Within ML-r2SCAN, PdInSn₃ (No. 12) is found to have a R(450 nm) of 73.4 %.
SrLaY₂Ag₄Au₄ (No. 187) was studied in ML-r2SCAN, where its R(450 nm) equals 47.7 %.